# Predictions of a model fitted to DFT for possibly hypothetical materials (not calculations)

We ran ML-r2SCAN with HSE06's shift on amorphous silicon zirconium yttrium oxide (Si0.66Zr0.25Y0.09O1.955) (remark: a learned potential made the glass; this method failed a lab check) and found that its estimated E_g (Tauc) is 5.9 eV.
We ran ML-r2SCAN with HSE06's shift on amorphous yttrium aluminum hafnium oxide (Y0.41Al0.3Hf0.29O1.645) (remark: a learned potential made the glass; this method failed a lab check) and found that its estimated E_g (Tauc) is 5.7 eV.
We ran ML-r2SCAN with HSE06's shift on amorphous tantalum zirconium yttrium oxide (Ta0.52Zr0.41Y0.07O2.225) (remark: a learned potential made the glass; this method failed a lab check) and found that its estimated E_g (Tauc) is 4.8 eV.
We ran ML-r2SCAN with HSE06's shift on a-LaMgBAlON (22.2 at.% La, 10.4 at.% Mg, 7.5 at.% B, 7.1 at.% Al, 27.5 at.% O and 25.4 at.% N) (remark: a learned potential made the glass; this method failed a lab check) and found that its estimated E_g (Tauc) is 3.3 eV.
We ran ML-r2SCAN with HSE06's shift on amorphous aluminum zirconium hafnium oxide (Al0.56Zr0.3Hf0.14O1.72) (remark: a learned potential made the glass; this method failed a lab check) and found that its estimated E_g (Tauc) is 5.5 eV.
When a-Se-Te-Pb (35 at.% Te and 21 at.% Pb, balance Se) is calculated with ML-r2SCAN with HSE06's shift (remark: a learned potential made the glass; this method failed a lab check), the estimated E_g (Tauc) is 0.8 eV.
When amorphous Nb62Bi21Si9Zn8 oxide is calculated with ML-r2SCAN with HSE06's shift (remark: a learned potential made the glass; this method failed a lab check), the estimated E_g (Tauc) is 4.0 eV.
When amorphous bismuth tantalum titanium oxide (Bi0.42Ta0.38Ti0.2O1.98) is calculated with ML-r2SCAN with HSE06's shift (remark: a learned potential made the glass; this method failed a lab check), the estimated E_g (Tauc) is 3.9 eV.
When a-Se-Te-Sn-Ge (43 at.% Te, 7 at.% Sn and 4 at.% Ge, balance Se) is calculated with ML-r2SCAN with HSE06's shift (remark: a learned potential made the glass; this method failed a lab check), the estimated E_g (Tauc) is 0.8 eV.
We ran ML-r2SCAN with HSE06's shift on amorphous tungsten hafnium oxide (W0.62Hf0.38O2.62) (remark: a learned potential made the glass; this method failed a lab check) and found that its estimated E_g (Tauc) is 4.2 eV.
We ran ML-r2SCAN with HSE06's shift on amorphous La41Zr30Si29 oxide (remark: a learned potential made the glass; this method failed a lab check) and found that its estimated E_g (Tauc) is 5.6 eV.
We ran ML-r2SCAN with HSE06's shift on amorphous silicon boron aluminum lanthanum oxide (Si0.28B0.26Al0.25La0.21O1.64) (remark: a learned potential made the glass; this method failed a lab check) and found that its estimated E_g (Tauc) is 6.6 eV.
We ran ML-r2SCAN with HSE06's shift on amorphous La33Ti28Ta25Sr14 oxide (remark: a learned potential made the glass; this method failed a lab check) and found that its estimated E_g (Tauc) is 4.6 eV.
We ran ML-r2SCAN with HSE06's shift on amorphous As25Ge25Se36Te14 (remark: a learned potential made the glass; this method failed a lab check) and found that its estimated E_g (Tauc) is 1.0 eV.
We ran ML-r2SCAN with HSE06's shift on amorphous zirconium lanthanum oxide (Zr0.93La0.07O1.965) (remark: a learned potential made the glass; this method failed a lab check) and found that its estimated E_g (Tauc) is 5.1 eV.
We ran ML-r2SCAN with HSE06's shift on a-Se-Te-As (39 at.% Te and 8 at.% As, balance Se) (remark: a learned potential made the glass; this method failed a lab check) and found that its estimated E_g (Tauc) is 0.8 eV.
We ran ML-r2SCAN with HSE06's shift on amorphous Al44Si43Li13 oxide (remark: a learned potential made the glass; this method failed a lab check) and found that its estimated E_g (Tauc) is 6.3 eV.
When a-Ag-Sb-Si (43 at.% Sb and 7 at.% Si, balance Ag) is calculated with ML-r2SCAN with HSE06's shift (remark: a learned potential made the glass; this method failed a lab check), the estimated E_g (Tauc) is 0.7 eV.
We ran ML-r2SCAN with HSE06's shift on amorphous strontium hafnium oxide (Sr0.71Hf0.29O1.29) (remark: a learned potential made the glass; this method failed a lab check) and found that its estimated E_g (Tauc) is 4.6 eV.
When a-BiAlON (27.9 at.% Bi, 15.7 at.% Al, 38.3 at.% O and 18 at.% N) is calculated with ML-r2SCAN with HSE06's shift (remark: a learned potential made the glass; this method failed a lab check), the estimated E_g (Tauc) is 2.7 eV.
When a-Sb-Se-Mo (30 at.% Se and 15 at.% Mo, balance Sb) is calculated with ML-r2SCAN with HSE06's shift (remark: a learned potential made the glass; this method failed a lab check), the estimated E_g (Tauc) is 0.7 eV.
When a-Se-Ge-Si (18 at.% Ge and 9 at.% Si, balance Se) is calculated with ML-r2SCAN with HSE06's shift (remark: a learned potential made the glass; this method failed a lab check), the estimated E_g (Tauc) is 1.8 eV.
When a-SiZrON (31.8 at.% Si, 6.1 at.% Zr, 34.8 at.% O and 27.3 at.% N) is calculated with ML-r2SCAN with HSE06's shift (remark: a learned potential made the glass; this method failed a lab check), the estimated E_g (Tauc) is 3.9 eV.
When a-Te-Ge-Sb (12 at.% Ge and 11 at.% Sb, balance Te) is calculated with ML-r2SCAN with HSE06's shift (remark: a learned potential made the glass; this method failed a lab check), the estimated E_g (Tauc) is 0.5 eV.